LaSc₀.₅Lu₀.₅O₃/CaSnO₃ heterojunction grown on Ba₀.₅Pb₀.₅SnO₃(001) by an ML model of a dielectric-dependent hybrid with spin–orbit coupling (remark: this method failed a lab check) -> valence band offset of LaSc₀.₅Lu₀.₅O₃ with respect to CaSnO₃ 0.94 eV